Calculated results with some random noise added

Within approximate HSE06, the $\mathrm{In_{Ga}}$–$\mathrm{Va_{Ga}}$ center in β-gallium oxide (No. 12) (remark: In_Ga–v_Ga(-3) may not be converged; In_Ga–v_Ga can rearrange into a lower defect; v_Ga can rearrange into a lower defect) is found to have a binding energy (positive if they attract) (In_Ga(0) + v_Ga(-3) → In_Ga–v_Ga(-3)) of 0.41 eV.